Co2Si-type dinickel germanide | ML-DFT-HSE06 | predicted band gap Eg: 0.00 eV
CdK2O2 (#14) | ML-DD-r2SCANH with spin-orbit coupling | predicted band gap Eg: 3.81 eV
Hf2Y3RbO9 (#4) | ML-DFT-HSE06 | predicted band gap Eg: 5.73 eV
Sn2Li2Se3 (#12) | ML-DFT-HSE06 | predicted band gap Eg: 0.69 eV